Machine-learning estimates for known or invented materials (not calculations).

## ZnPtTeO6 in P-31c
ML-r2SCAN+rVV10 results
enthalpy of formation: -1.1 eV/atom

## Al2SeO6 in P21, #4
ML-r2SCAN+rVV10 results
average electron effective mass: 0.6 m0

## Tl2GeSeS4 in C2
ML-r2SCAN results
high-frequency dielectric constant ε_∞ (r2SCAN): 6.9

## film of SrZrO3(100) [Pm-3m] on Al2O3(01-12) [R-3c], fit 2
ML-r2SCAN+rVV10 with HSE06 band edges results
valence band offset (SrZrO3 relative to Al2O3): 0.6 eV

## stack with a mixed oxide of thulium (50%) and barium (50%) between amorphous SiO2 and amorphous HfO2
ML-r2SCAN results
remark: a learned potential made the glass; this method failed a lab check; the HfO2 is largely crystalline
threshold-voltage change (ΔV_TH): -0.89 V

## potassium holmium sulfide (KHoS2) in R-3m, #166, potassium vacancy (VK)
ML-r2SCAN+rVV10 with HSE06 band edges results
remark: further charges may be stable; 4f levels left out
acceptor level (0/−1) above E_v: 0.3 eV

## RbBaBiO4 in I4mm
ML-r2SCAN results
hole mass: 4 m0

## AgCuZnSnTe4 in I-4, #82, scandium replacing silver (ScAg)
ML-r2SCAN+rVV10 with HSE06 band edges results
remark: further charges may be stable
donor level (+1/0) above E_v: 0.4 eV